1. amorphous SiO2–HfO2 dielectric stack incorporating an interlayer of cesium oxide: ML-r2SCAN (remark: a learned potential made the glass; this method failed a lab check; the HfO2 is largely crystalline) ΔVth -2.185 V
2. ScO_x-inserted amorphous SiO2/HfO2 at a cation dose of 10.9×10¹⁴ cm⁻²: ML-r2SCAN (remark: a learned potential made the glass; this method failed a lab check; the HfO2 is largely crystalline) ΔVth -0.118 V
3. amorphous SiO2/HfO2 with a mixed-oxide dipole layer (75% Zr, 25% Al): ML-r2SCAN (remark: a learned potential made the glass; this method failed a lab check; the HfO2 is largely crystalline) ΔVth -0.028 V
4. amorphous SiO2/HfO2 with a mixed-oxide dipole layer (50% Eu, 50% La): ML-r2SCAN (remark: a learned potential made the glass; this method failed a lab check; the HfO2 is largely crystalline) ΔVth -0.547 V
5. amorphous SiO2–HfO2 dielectric stack incorporating an interlayer of indium oxide: ML-r2SCAN (remark: a learned potential made the glass; this method failed a lab check; the HfO2 is largely crystalline) ΔVth -0.168 V
6. amorphous SiO2/HfO2 with a mixed-oxide dipole layer (75% W, 25% Th): ML-r2SCAN (remark: a learned potential made the glass; this method failed a lab check; the HfO2 is largely crystalline) ΔVth -0.235 V
7. amorphous SiO2/HfO2 with a mixed-oxide dipole layer (50% Ag, 50% Pr): ML-r2SCAN (remark: a learned potential made the glass; this method failed a lab check; the HfO2 is largely crystalline) ΔVth -0.862 V
8. amorphous SiO2/HfO2 with a mixed-oxide dipole layer (75% Rb, 25% Pa): ML-r2SCAN (remark: a learned potential made the glass; this method failed a lab check; the HfO2 is largely crystalline) ΔVth -1.516 V
9. amorphous SiO2/HfO2 with an oxide layer of 75% Sn and 25% Mg: ML-r2SCAN (remark: a learned potential made the glass; this method failed a lab check; the HfO2 is largely crystalline) ΔVth -0.097 V
10. amorphous SiO2/HfO2 with a mixed-oxide dipole layer (50% Sc, 50% Tc): ML-r2SCAN (remark: a learned potential made the glass; this method failed a lab check; the HfO2 is largely crystalline) ΔVth -0.217 V
11. amorphous SiO2/HfO2 with a mixed-oxide dipole layer (75% Te, 25% Dy): ML-r2SCAN (remark: a learned potential made the glass; this method failed a lab check; the HfO2 is largely crystalline) ΔVth -0.692 V
12. amorphous SiO2/HfO2 with a mixed-oxide dipole layer (50% Al, 50% Sn, 10.9×10¹⁴ cations/cm²): ML-r2SCAN (remark: a learned potential made the glass; this method failed a lab check; the HfO2 is largely crystalline) ΔVth 0.047 V
13. amorphous SiO2/HfO2 with a mixed-oxide dipole layer (75% Ga, 25% Nb): ML-r2SCAN (remark: a learned potential made the glass; this method failed a lab check; the HfO2 is largely crystalline) ΔVth 0.090 V
14. BO_x-inserted amorphous SiO2/HfO2 at a cation dose of 3.6×10¹⁴ cm⁻²: ML-r2SCAN (remark: a learned potential made the glass; this method failed a lab check; the HfO2 is largely crystalline) ΔVth -0.140 V
15. amorphous SiO2/HfO2 with an oxide layer of 75% Pm and 25% Ta: ML-r2SCAN (remark: a learned potential made the glass; this method failed a lab check; the HfO2 is largely crystalline) ΔVth -0.401 V
16. amorphous SiO2/HfO2 with an oxide layer of Sn: ML-r2SCAN (remark: a learned potential made the glass; this method failed a lab check; the HfO2 is largely crystalline) ΔVth -0.016 V
17. amorphous SiO2/HfO2 with a mixed-oxide dipole layer (75% Bi, 25% P): ML-r2SCAN (remark: a learned potential made the glass; this method failed a lab check; the HfO2 is largely crystalline) ΔVth -0.710 V
18. amorphous SiO2/HfO2 with an oxide layer of 50% Mo and 50% La, at 10.9×10¹⁴ cations/cm²: ML-r2SCAN (remark: a learned potential made the glass; this method failed a lab check; the HfO2 is largely crystalline) ΔVth -0.439 V
19. amorphous SiO2/HfO2 with a mixed-oxide dipole layer (75% V, 25% Al): ML-r2SCAN (remark: a learned potential made the glass; this method failed a lab check; the HfO2 is largely crystalline) ΔVth -0.069 V
20. amorphous SiO2/HfO2 with an oxide layer of 50% Ho and 50% Nb, at 3.6×10¹⁴ cations/cm²: ML-r2SCAN (remark: a learned potential made the glass; this method failed a lab check; the HfO2 is largely crystalline) ΔVth -0.149 V
21. amorphous SiO2–HfO2 dielectric stack incorporating an interlayer of rubidium oxide: ML-r2SCAN (remark: a learned potential made the glass; this method failed a lab check; the HfO2 is largely crystalline) ΔVth -2.192 V
22. amorphous SiO2/HfO2 with a mixed-oxide dipole layer (75% Ta, 25% La): ML-r2SCAN (remark: a learned potential made the glass; this method failed a lab check; the HfO2 is largely crystalline) ΔVth -0.264 V
23. amorphous SiO2/HfO2 with a mixed-oxide dipole layer (75% Ge, 25% Ga): ML-r2SCAN (remark: a learned potential made the glass; this method failed a lab check; the HfO2 is largely crystalline) ΔVth -0.006 V
24. amorphous SiO2/HfO2 with a mixed-oxide dipole layer (50% Ag, 50% La): ML-r2SCAN (remark: a learned potential made the glass; this method failed a lab check; the HfO2 is largely crystalline) ΔVth -0.872 V
25. SmO_x-inserted amorphous SiO2/HfO2 at a cation dose of 3.6×10¹⁴ cm⁻²: ML-r2SCAN (remark: a learned potential made the glass; this method failed a lab check; the HfO2 is largely crystalline) ΔVth -0.492 V
26. amorphous SiO2/HfO2 with an oxide layer of 75% Ge and 25% Mo: ML-r2SCAN (remark: a learned potential made the glass; this method failed a lab check; the HfO2 is largely crystalline) ΔVth -0.145 V
27. BeO_x-inserted amorphous SiO2/HfO2 at a cation dose of 10.9×10¹⁴ cm⁻²: ML-r2SCAN (remark: a learned potential made the glass; this method failed a lab check; the HfO2 is largely crystalline) ΔVth 0.054 V
28. amorphous SiO2/HfO2 with a mixed-oxide dipole layer (50% Ba, 50% In): ML-r2SCAN (remark: a learned potential made the glass; this method failed a lab check; the HfO2 is largely crystalline) ΔVth -0.909 V
29. amorphous SiO2/HfO2 with a mixed-oxide dipole layer (50% In, 50% Th): ML-r2SCAN (remark: a learned potential made the glass; this method failed a lab check; the HfO2 is largely crystalline) ΔVth -0.214 V
30. amorphous SiO2/HfO2 with an oxide layer of 50% Ga and 50% Y, at 3.6×10¹⁴ cations/cm²: ML-r2SCAN (remark: a learned potential made the glass; this method failed a lab check; the HfO2 is largely crystalline) ΔVth -0.173 V
31. amorphous SiO2/HfO2 with an oxide layer of 50% Mg and 50% Rb: ML-r2SCAN (remark: a learned potential made the glass; this method failed a lab check; the HfO2 is largely crystalline) ΔVth -1.282 V
32. amorphous SiO2/HfO2 with a mixed-oxide dipole layer (75% La, 25% Be): ML-r2SCAN (remark: a learned potential made the glass; this method failed a lab check; the HfO2 is largely crystalline) ΔVth -0.515 V